About these data: all values are estimated by a machine-learned model of the named method and are neither calculated nor measured. Some random noise has been added.

For the segregation energy per dopant atom of interstitial Co at the junction of V3Ge (relaxed from COD 1538974) and Si(001) (remark: an idealized interface), ML-estimated r2SCAN yields -2.7 eV.
For reference, the ML-estimated r2SCAN+rVV10 film-substrate work of separation (including relaxation, with the impurity remaining on the surface where it is more stable) for an overlayer of Ag(111) on Hf-ended aluminium diboride-type HfB2(0001) with 8.4e14 atoms/cm² of B at the buried interface (remark: this method has passed no lab check, and failed one on pairs that react) is 2.7 J/m2.
The value we adopt for the ML-estimated HSE06 pair binding energy (energy of the isolated neutral defects minus that of the neutral pair) of the nearest-neighbour pair of Re substituting for Mg and the Fe interstitial in MgO is 3.3 eV.
The pair dissociation energy (energy needed to split the neutral pair into isolated neutral defects) obtained with ML-estimated HSE06 for one Ta atom in an interstitial position next to one La atom in place of a host Ge atom in germanium is 2.44 eV.
The ML-estimated r2SCAN number for the segregation energy (minimum dopant energy over interface sites minus its energy within the semiconductor) of an interface between Ir and Si(110) containing a single W interstitial (remark: an idealized interface) is -2.9 eV.
System: an extra Li atom on the monolayer in the first coordination shell of Te occupying one S site in monolayer WS2; functional: ML-estimated HSE06; association energy (energy released on pairing, with all species neutral): about 0.4 eV.
Checked the ML-estimated r2SCAN+rVV10 relaxed interfacial work of separation for Ag(001) on NbSi2(11-21) (C40 structure) with C at a coverage of 0.93 ML where the two meet (remark: this method has passed no lab check, and failed one on pairs that react) and got 1.0 J/m².
As for the interface between Cu(111) and B-ended aluminium diboride-type MgB2(10-14) containing 4.9e14 Cr atoms per square centimetre (remark: not checked against measurements), the relaxed work of separation (cost per unit area of detaching the film, with the impurity on the more favourable face) with ML-estimated r2SCAN comes out at 2.0 J/m².
